At the ML-r²SCAN level, the (011) surface of Y3NiZn [Fmmm] shows a r²SCAN ΔE_ads(H) of -1.04 eV.

At the ML-r²SCAN level, the Au(Sn) alloy at 600 K shows a free energy of solute segregation to grain boundaries of -0.33 eV.

According to ML-r2SCAN+rVV10, monoclinic AlSiSe3 [C2/m, monoclinic] has a predicted bandgap energy of 2.09 eV.

At the ML-HSE06 + spin-orbit coupling level, the In0.6875Al0.3125As/Al0.6875Ga0.3125As0.625Sb0.375 heterojunction, (001) orientation, at the in-plane lattice constant of InAs (remark: this method failed a lab check) shows a VBO (first layer − the second layer) of -0.23 eV.

According to ML-r²SCAN, a crystalline Sr3Ru/a-Al2O3 stack, with 7 O/nm² at the interface (remark: a learned potential made the glass) has a rigid work of separation of 2.33 J m⁻².

At the ML-r²SCAN level, the (11-20) facet of rhombohedral DySb(BO3)2 [R-3, rhombohedral] (remark: 4f levels left out) shows a valence band maximum below the vacuum level of 6.00 eV.

According to ML-r²SCAN, cubic Zr7NbN8 (zirconium niobium nitride) [Fm-3m, cubic] has a bulk modulus B of 273 GPa.

At the ML-r²SCAN level, the (110) facet of cubic Sn6SbO8 [Fm-3m, cubic] shows a WF of 4.19 eV.

At the ML-r²SCAN level, LiInSn2Sb4 [I-4] shows a predicted bandgap energy of 0.33 eV.

At the ML-r2SCAN+rVV10 with HSE06 band edges level, C on As's site in In3AlAs4 [P-43m] (in the growth that favours it most) (remark: further charges may be stable) shows a formation energy (E_F = E_g/2) of 2.25 eV.

At the ML-r²SCAN level, monoclinic LiB18N18 [C2/m, monoclinic] shows a predicted bandgap energy of 0.00 eV.

At the ML-r2SCAN+rVV10 level, amorphous Ta55Fe21Zr14Al10 oxide (remark: a learned potential made the glass) shows a ΔE_f of -3.01 eV per atom.

At the ML-r2SCAN+rVV10 level, single-layer HfS2 in contact with In (101) shows an unrelaxed W_sep of 0.50 J m⁻².

At the ML-r²SCAN level, orthorhombic MgY7Sc2 intermetallic [Immm, orthorhombic] shows a shear modulus of elasticity of 24.9 GPa.

According to ML-HSE06, Li_In in triclinic LiZn3InS5 (lithium zinc indium sulfide) [P1, triclinic] (remark: further charges may be stable) has a charge-state transition level (+1/0) referenced to the VBM of 0.46 eV.

According to ML-r2SCAN with HSE06 band edges, Ge_Sb in cubic Ga8SbAs7 [F-43m, cubic] (remark: further charges may be stable) has a charge-state transition level (0/-1) referenced to the VBM of 0.02 eV.